Rough figures, taken from calculations and perturbed at random

Compound, Symmetry, System, Functional, Remark, Result
gallium arsenide, -, S_As–N_As center, approximate hybrid DFT (HSE06), -, binding energy of the complex for (N_As-S_As)^• formed from N_As^× + S_As^• (positive means attraction) -0.02 eV
zinc selenide, -, H_i–In_Zn center, approximate hybrid DFT (HSE06), -, binding energy of the complex for Fermi energy at mid-gap (positive means attraction) -0.27 eV
cubic yttrium oxide, -, v_Y–N_O center, approximate hybrid DFT (HSE06), -, binding energy of the complex for (N_O-v_Y)′′′ formed from N_O^× + v_Y′′′ (positive means attraction) 0.38 eV
Si2N2O, Cmc21, F on O's site next to a vacancy of Si, approximate hybrid DFT (HSE06), the host may rearrange around v_Si(-2); v_Si can rearrange into a lower defect, binding energy of the complex for (F_O-v_Si)′ formed from F_O^• + v_Si′′ (positive means attraction) 3.8 eV
diamond cubic Si, Fd-3m, Ga on Si's site next to Sn on Si's site, approximate hybrid DFT (HSE06), -, binding energy of the complex for (Ga_Si-Sn_Si)′ formed from Ga_Si′ + Sn_Si^× (positive means attraction) 0.28 eV
wurtzite AlN, P63mc, O on N's site next to Ti on Al's site, approximate hybrid DFT (HSE06), -, binding energy of the complex for (O_N-Ti_Al)′ formed from O_N^× + Ti_Al′ (positive means attraction) 1.31 eV
indium phosphide, -, Zn_In–Si_In center, approximate hybrid DFT (HSE06), -, binding energy of the complex for neutral defects (positive means attraction) 1.41 eV
magnesium oxide, -, Ti_Mg–Li_Mg center, approximate hybrid DFT (HSE06), -, binding energy of the complex for (Li_Mg-Ti_Mg)′ formed from Li_Mg′ + Ti_Mg^× (positive means attraction) 0.42 eV
hafnium oxide, "Pca2_1, no. 29", N_O–F_O center, approximate hybrid DFT (HSE06), -, binding energy of the complex for (F_O-N_O)^•• formed from F_O^• + N_O^• (positive means attraction) 0.2 eV
beta-gallium oxide, "C2/m, no. 12", S_O–N_O center, approximate hybrid DFT (HSE06), -, binding energy of the complex for (N_O-S_O)^• formed from N_O^• + S_O^× (positive means attraction) 1.94 eV
BN, F-43m, S on N's site next to Si on B's site, approximate hybrid DFT (HSE06), -, binding energy of the complex for Fermi energy at the valence band edge (positive means attraction) -1.96 eV
zinc oxide, -, Mg_Zn–Ag_Zn center, approximate hybrid DFT (HSE06), -, binding energy of the complex for (Ag_Zn-Mg_Zn)^× formed from Ag_Zn^× + Mg_Zn^× (positive means attraction) -0.56 eV
wurtzite GaN, P63mc, Al on Ga's site next to F on N's site, approximate hybrid DFT (HSE06), -, binding energy of the complex for neutral defects (positive means attraction) 0.56 eV
carbon, "Fd-3m, no. 227", P_C–O_C center, approximate hybrid DFT (HSE06), -, binding energy of the complex for (O_C-P_C)′ formed from O_C′ + P_C^× (positive means attraction) 5.03 eV
HfZrO4, Pc, "Ga on Hf's site next to Sr on Hf's site, an ordered alloy", approximate hybrid DFT (HSE06), the host may rearrange around Ga_Hf–Sr_Hf(0), binding energy of the complex for (Ga_Hf-Sr_Hf)^× formed from Ga_Hf^× + Sr_Hf^× (positive means attraction) 1.38 eV
2H-molybdenum disulfide, -, H_i–F_S center, approximate hybrid DFT (HSE06), -, binding energy of the complex for (F_S-H_i)^•• formed from F_S^• + H_i^• (positive means attraction) -0.27 eV
hexagonal lanthanum oxide, -, v_La–Y_La center, approximate hybrid DFT (HSE06), the host may rearrange around Y_La–v_La(0); the host may rearrange around v_La(0), binding energy of the complex for neutral defects (positive means attraction) 0.05 eV
monoclinic zirconia, "P2_1/c, no. 14", Nb_Zr–Ca_Zr center, approximate hybrid DFT (HSE06), the host may rearrange around Ca_Zr–Nb_Zr(+1); the host may rearrange around Ca_Zr(0), binding energy of the complex for Fermi level at the host's own trapped hole's level (positive means attraction) 0.21 eV
gallium phosphide, -, v_Ga–Cd_Ga center, approximate hybrid DFT (HSE06), Cd_Ga–v_Ga(0) can rearrange into a lower defect; the host may rearrange around Cd_Ga–v_Ga(0); Cd_Ga–v_Ga can rearrange into a lower defect; v_Ga can rearrange into a lower defect, binding energy of the complex for (Cd_Ga-v_Ga)^× formed from Cd_Ga′ + v_Ga^× + h⁺ (positive means attraction) 2.18 eV
alpha-quartz silica, "P3_221, no. 154", H_i–Ga_Si center, approximate hybrid DFT (HSE06), -, binding energy of the complex for (Ga_Si-H_i)^× formed from Ga_Si′ + H_i^• (positive means attraction) 1.78 eV
bixbyite indium oxide, -, Zr_In–Sn_In center, approximate hybrid DFT (HSE06), -, binding energy of the complex for (Sn_In-Zr_In)^•• formed from Sn_In^• + Zr_In^• (positive means attraction) -0.51 eV
IGZO, "P2/m, no. 10", "v_Ga–N_O center, ordered alloy phase", approximate hybrid DFT (HSE06), the host may rearrange around N_O–v_Ga(+1); the host may rearrange around v_Ga(0); v_Ga can rearrange into a lower defect, binding energy of the complex for (N_O-v_Ga)^• formed from N_O^• + v_Ga^× (positive means attraction) 5.06 eV
4H-SiC, P63mc, Mg on Si's site next to Si on C's site, approximate hybrid DFT (HSE06), -, binding energy of the complex for neutral defects (positive means attraction) 1.31 eV
hafnon (hafnium silicate), -, P_Si–B_Si center, approximate hybrid DFT (HSE06), -, binding energy of the complex for neutral defects (positive means attraction) 5.71 eV
alpha-alumina, -, v_O–La_Al center, approximate hybrid DFT (HSE06), -, binding energy of the complex for (La_Al-v_O)^• formed from La_Al^× + v_O^• (positive means attraction) 1.46 eV
zinc-blende Si0.5Ge0.5, -, "v_Si–Sb_Si center, ordered alloy phase", approximate hybrid DFT (HSE06), Sb_Si–v_Si(+1) can rearrange into a lower defect; Sb_Si–v_Si can rearrange into a lower defect, binding energy of the complex for (Sb_Si-v_Si)^• formed from Sb_Si^• + v_Si^× (positive means attraction) 0.72 eV
aluminum arsenide, -, v_Al–Si_Al center, approximate hybrid DFT (HSE06), Si_Al–v_Al can rearrange into a lower defect; v_Al can rearrange into a lower defect, binding energy of the complex for neutral defects (positive means attraction) 1.98 eV
diamond-cubic Ge, Fd-3m, P on Ge's site next to Sb on Ge's site, approximate hybrid DFT (HSE06), -, binding energy of the complex for (P_Ge-Sb_Ge)^× formed from P_Ge^• + Sb_Ge^• + 2 e⁻ (positive means attraction) 0.11 eV
zinc-blende boron arsenide, -, C_As–C_As center, approximate hybrid DFT (HSE06), -, binding energy of the complex for Fermi energy at the valence band edge (positive means attraction) -0.35 eV
argutite (germanium dioxide), -, H_i–H_i center, approximate hybrid DFT (HSE06), -, binding energy of the complex for (H_i-H_i)^•• formed from H_i^• + H_i^• (positive means attraction) -0.03 eV
CuAu-I ordered InGaAs2, P-4m2, "Si on Ga's site next to a vacancy of Ga, an ordered alloy", approximate hybrid DFT (HSE06), Si_Ga–v_Ga can rearrange into a lower defect; v_Ga can rearrange into a lower defect, binding energy of the complex for neutral defects (positive means attraction) 0.79 eV
anatase TiO2, I41/amd, Y on Ti's site next to Y on Ti's site, approximate hybrid DFT (HSE06), -, binding energy of the complex for (Y_Ti-Y_Ti)′′ formed from Y_Ti′ + Y_Ti′ (positive means attraction) -0.1 eV